Machine-learning estimates, not calculations

With ML-predicted HSE06, we obtain for Si on O's site next to Y on Hf's site in monoclinic HfO2 in P21/c (remark: shallow levels aren't counted) a transition level above valence band (-2/-3) of 3.86 eV.
Calculations on the complex formed by an As-on-Si substitution and an Ag-on-Si substitution in 4H-SiC with ML-HSE06 yield a binding energy (positive if they attract) (Ag_Si(-3) + As_Si(+1) → Ag_Si–As_Si(-2)) of 1.21 eV.
Calculations on the complex formed by a B-on-Si substitution and an As-on-Si substitution in quartz (SiO₂) in P3₂21 with surrogate HSE06 yield a binding energy (positive if they attract) (between neutral defects) of 3.99 eV.
With estimated HSE06, we obtain for the complex formed by a Cl-on-N substitution and a Cl-on-N substitution in hexagonal GaN (remark: shallow levels aren't counted) a transition level above valence band (+2/0) of 3.09 eV.
Calculations on the complex formed by interstitial F and interstitial Cu in rock-salt MgO with ML-estimated HSE06 yield a binding energy (positive if they attract) (between neutral defects) of 5.65 eV.
With surrogate HSE06, we obtain for the complex formed by a Sb-on-Si substitution and a La-on-Si substitution in tetragonal HfSiO₄ in I4₁/amd a binding energy (positive if they attract) (La_Si(+2) + Sb_Si(+1) → La_Si–Sb_Si(+3)) of -0.4 eV.
Calculations on S migration by the interstitial mechanism in GaP in F-43m (zinc-blende, charge +1) with estimated r2SCAN yield a migration barrier of 1.18 eV.
Calculations on the complex formed by a Sn-on-Al substitution and a F-on-O substitution in α-Al₂O₃ in R3̄c with surrogate HSE06 (remark: shallow levels aren't counted) yield a transition level above valence band (0/-2) of 7.22 eV.
Calculations on the complex formed by interstitial Co and a substitutional Sb impurity in alpha-Ge with estimated HSE06 yield a binding energy (positive if they attract) (Sb_Ge(+1) + Co_i(+1) + 2 e⁻ → Sb_Ge–Co_i(0)) of -0.15 eV.
Calculations on the complex formed by a N-on-O substitution and an Al-on-Ga substitution in β-Ga₂O₃ in C2/m with ML-HSE06 yield a binding energy (positive if they attract) (Fermi level at mid-gap) of -0.21 eV.
Calculations on Ba on Be's site next to Zr on Be's site in wurtzite BeO in P63mc with surrogate HSE06 yield a binding energy (positive if they attract) (Fermi level at mid-gap) of 0.47 eV.
Calculations on interstitial Cl next to interstitial Co in wurtzite AlN in P63mc with estimated HSE06 (remark: shallow levels aren't counted) yield a transition level above valence band (0/-1) of 5.05 eV.